Estimates for ideal, clean interfaces

## P-3m1 Hf2N2S(01-11) on P21/m HfS3(001)
estimated r²SCAN+rVV10 results
work of separation (WoS): 0.44 J m-2

## film of Pm-3m YZn(100) on R-3m NaInS2(10-11)
estimated r²SCAN+rVV10 results
remark: this method failed a lab check: work of separation
work of separation (WoS): 2.62 J m-2

## film of Pnma NiGe(101) on P42/mnm CrO2(110)
estimated r²SCAN+rVV10 results
work of separation (WoS): 1.55 J m-2

## film of P63/mmc V2AlC(0001) on Fd-3m MgCu2(111)
estimated r²SCAN+rVV10 results
work of separation (WoS): 4.46 J m-2

## P63mc PbI2(0001) [4H polytype] on Cmcm TlI(010)
estimated r²SCAN+rVV10 results
work of separation (WoS): 0.2 J m-2

## film of Fm-3m LaTe(100) on Fm-3m BaTe(100)
estimated r²SCAN+rVV10 results
remark: this method failed a lab check: work of separation
work of separation (WoS): 0.45 J m-2

## Fm-3m LaMg3(111) on P63/mmc Er(0001)
estimated r²SCAN+rVV10 results
work of separation (WoS): 2.01 J m-2

## film of Pm-3m YbIn(100) on Cmc21 Ge2ON2(110)
estimated r²SCAN+rVV10 results
remark: this method failed a lab check: work of separation
work of separation (WoS): 2.91 J m-2

## film of Fm-3m Yb(100) on Pm-3m VRh3(100)
estimated r²SCAN+rVV10 results
work of separation (WoS): 3.25 J m-2

## Fd-3m YPt2(111) on R-3 CrCl3(0001)
estimated r²SCAN+rVV10 results
remark: this method failed a lab check: work of separation
work of separation (WoS): 0.72 J m-2

## Pm-3n Mo3Ga(111) on P4/nmm LaOF(101)
estimated r²SCAN+rVV10 results
remark: this method failed a lab check: work of separation
work of separation (WoS): 1.96 J m-2

## film of Fm-3m Rb2PtCl6(100) on P4/mmm K2PdCl4(001)
estimated r²SCAN+rVV10 results
work of separation (WoS): 0.6 J m-2